Surrogate-model predictions

ML-predicted r2SCAN+rVV10 run on Pb(111) on GaN(11−20) (wurtzite structure) (remark: this method failed its lab check) finished: interfacial work of separation = 0.8 J/m2
ML-predicted r2SCAN+rVV10 run on K3OI (100)/NaI (100) finished: interfacial work of separation = 0.42 J/m2
ML-predicted r2SCAN+rVV10 run on Ta(110) on Ta-ended Ta2B(001) (CuAl2 structure) (remark: this method has passed no lab check, and failed one on pairs that react) finished: interfacial work of separation = 4.96 J/m2
ML-predicted r2SCAN+rVV10 run on LaZn5 (10-10)/SnSe (010) [Cmcm] (remark: this method failed a lab check: work of separation) finished: interfacial work of separation = 1.31 J/m2
ML-predicted r2SCAN+rVV10 run on Fe2B (001)/Co2B (211) finished: interfacial work of separation = 4.71 J/m2
ML-predicted r2SCAN+rVV10 run on Pd3Sn (111)/hexagonal Co (0001) finished: interfacial work of separation = 3.17 J/m2
ML-predicted r2SCAN+rVV10 run on Im-3m Ta(110) on Fm-3m LaMg3(111) finished: interfacial work of separation = 2.52 J/m2
ML-predicted r2SCAN+rVV10 run on P3221 SiO2(10-10) on R-3 MgPSe3(0001) finished: interfacial work of separation = 0.8 J/m2
ML-predicted r2SCAN+rVV10 run on Ca (001) coating on Sr-terminated SrSnO3 (010) (remark: this method failed a lab check: a work of adhesion's change between two substrates) finished: interfacial work of separation = 1.05 J/m2
ML-predicted r2SCAN+rVV10 run on Ta2C (01-11)/MgSiAs2 (100) (remark: this method failed a lab check: work of separation) finished: interfacial work of separation = 2.42 J/m2
ML-predicted r2SCAN+rVV10 run on Co2MnAl (100)/ErMg (110) finished: interfacial work of separation = 3.35 J/m2
ML-predicted r2SCAN+rVV10 run on F-43m ErAuSn(110) on C2/m HgCdO2(100) finished: interfacial work of separation = 2.47 J/m2
ML-predicted r2SCAN+rVV10 run on Nb(110) on RuB2(110) (ruthenium diboride structure) (remark: this method has passed no lab check, and failed one on pairs that react) finished: interfacial work of separation = 4.98 J/m2
ML-predicted r2SCAN+rVV10 run on LaPd3 (100)/BaNb7O9 (001) finished: interfacial work of separation = 2.6 J/m2
ML-predicted r2SCAN+rVV10 run on NdOCl (001)/InS (100) finished: interfacial work of separation = 0.3 J/m2
ML-predicted r2SCAN+rVV10 run on Pd4S (001)/In (001) finished: interfacial work of separation = 3.22 J/m2